Rough figures, taken from calculations and perturbed at random

Compound	Symmetry	System	Method	Remark	Result
zinc-blende GaP	-	Mg on Ga's site next to a vacancy of Ga	approximate HSE06	Mg_Ga–v_Ga can rearrange into a lower defect	energy of the -3/-4 transition above the valence band top 1.65 eV
crystalline InGaZnO4, with Ga and Zn ordered in rows	-	nearest-neighbor pair of tungsten replacing an indium atom and hafnium at an indium site	approximate HSE06	-	energy of the +3/+2 transition above the valence band top 2.51 eV
2H-AlN	-	Li-on-Al substitution paired with one C atom in place of a host N atom at nearest-neighbour distance	approximate HSE06	C_N–Li_Al(+3) can rearrange into a lower defect; C_N–Li_Al(+2) has rearranged away from the named sites; C_N–Li_Al can rearrange into a lower defect	+3/+2 charge-state transition energy above the VBM 1.02 eV
bixbyite In2O3	Ia-3	In vacancy	approximate HSE06	the host may rearrange around v_In(+1)	position of the +1/0 level above the VBM 0.67 eV